Estimated by a model fitted to DFT

Crystal & Functional & Remark & Work of separation [J/m²] \\
\hline
Sr(111) on an AlN(11$\bar{2}$0) substrate & ML-predicted r2SCAN+rVV10 & this method failed its lab check & 1.39 \\